{"compound": "film of FePt3 on diamond(111)", "method": "ML-r2SCAN with HSE06 band edges", "remark": "this method failed a lab check", "p-type barrier height [eV]": 1.07}